Approximate values from a learned model for materials that may not exist (not calculations).

Crystal & Space group & Functional & Mass density [g cm⁻³] \\
\hline
cubic MnTc$_{2}$P & Fm-3m, cubic & ML-r²SCAN & 8.9 \\
orthorhombic Ga$_{2}$Ba$_{3}$Ge$_{2}$ & Immm, orthorhombic & ML-r²SCAN & 5.3 \\